Approximate values from a learned model for possibly hypothetical materials (not simulated directly):

* CoSc3 (Pnma): ML-r2SCAN electrical resistivity times electron MFP 32.2 ×10⁻¹⁶ Ω m²
* Ga3Ba12Sb16As3 (P42/nmc): ML-r2SCAN+rVV10 single-crystal elastic constant C33 63 GPa